Ta-Ga compound Ta8Ga5 in R-3m | ML-r²SCAN | elastic shear modulus: 103 GPa